Surrogate-model predictions

α-quartz GeO<sub>2</sub>, W<sub>i</sub> diffusion, +1 charge state / ML-r2SCAN / migration barrier: 1.35 eV
TiC in Fm-3m, W migration by the vacancy mechanism, rock-salt, on C's site, paired with a vacancy of C / ML-estimated r2SCAN / migration barrier: 4.36 eV
4H-CSi, interstitial vanadium diffusion, -1 charge state / estimated r2SCAN / migration barrier: 2.8 eV
zinc-blende AsGa, Re<sub>i</sub> diffusion, +2 charge state / ML-predicted r2SCAN / migration barrier: 1.25 eV
fluorite-type CaF<sub>2</sub>, interstitial vanadium diffusion, +1 charge state / estimated r2SCAN / migration barrier: 1.71 eV
wurtzite BeO, Zr<sub>i</sub> diffusion, neutral / surrogate HSE06 / migration barrier: 1.47 eV
bixbyite In<sub>2</sub>O<sub>3</sub>, P<sub>i</sub> diffusion, +3 charge state / ML-estimated r2SCAN / migration barrier: 1.62 eV
zinc-blende GaP, vacancy-mediated B diffusion on the Ga sublattice, -3 charge state / ML-r2SCAN / migration barrier: 2.23 eV